Within ML-r2SCAN+rVV10 with HSE06 band edges, an arsenic-for-tellurium substitution in rhombohedral PbSnTe2 (space group R3m) (in the growth limit that most favours this defect) (remark: further charges may be stable) is found to have a formation energy ΔEf with the Fermi level at the center of the bandgap of 0.07 eV.
A nitrogen-for-sulfur substitution in monoclinic Bi2Mo3S12 (space group P21/c) (in the growth limit that most favours this defect) was studied in ML-r2SCAN with HSE06 band edges (remark: further charges may be stable), where its formation energy ΔEf with the Fermi level at the center of the bandgap equals 2.41 eV.
Interstitial H in YSc3Se6 (space group P21/m) (in the growth that favours it most) was studied in ML-r2SCAN with HSE06 band edges (remark: further charges may be stable), where its formation energy ΔEf with the Fermi level at the center of the bandgap equals 1.36 eV.
Within ML-r2SCAN with HSE06 band edges, a magnesium-for-yttrium substitution in tetragonal YSF (space group P4/nmm) (in the growth limit that most favours this defect) (remark: further charges may be stable) is found to have a formation energy ΔEf with the Fermi level at the center of the bandgap of 1.32 eV.
Within an ML model of the study of a defect (r2SCAN+rVV10, against HSE06's band edges), a nitrogen-for-arsenic substitution in monoclinic As4S4 (space group P21/c) (remark: further charges may be stable) is found to have a defect formation energy for a midgap Fermi level, minimized over the allowed atomic chemical potentials of 2.06 eV.
Within ML-r2SCAN+rVV10 with HSE06 band edges, a fluorine-for-sulfur substitution in mückeite (BiCuNiS3) (in the growth limit that most favours this defect) (remark: further charges may be stable) is found to have a formation energy ΔEf with the Fermi level at the center of the bandgap of 1.15 eV.
Within ML-r2SCAN with HSE06 band edges, hydrogen in an interstitial position in monoclinic Ba8In8O19 (space group Cm) (in the growth limit that most favours this defect) (remark: further charges may be stable) is found to have a formation energy ΔEf with the Fermi level at the center of the bandgap of 0.12 eV.
Within an ML model of the study of a defect (r2SCAN+rVV10, against HSE06's band edges), an iridium-for-oxygen substitution in rhombohedral KYO2 (space group R-3m) (remark: further charges may be stable) is found to have a defect formation energy for a midgap Fermi level, minimized over the allowed atomic chemical potentials of 4.51 eV.